crystal	space group	functional	permittivity at 633 nm (ε1)
Hf2SiCuGa4	Amm2	ML-r2SCAN	5.6
Cu<sub>3</sub>AuS<sub>4</sub>	No. 31	ML-r2SCAN	-2.6